Surrogate-model predictions

4H-SiC, boron–nickel defect pair (B_Si–Ni_i)
functional: surrogate HSE06
binding energy Eb (> 0 is attractive) for neutral pair from neutral constituents: 2.33 eV

monoclinic HfO2, manganese–silicon defect pair (Mn_Hf–Si_Hf)
functional: ML-HSE06
binding energy Eb (> 0 is attractive) for (Mn_Hf-Si_Hf)^× formed from Mn_Hf^× + Si_Hf^×: 0.43 eV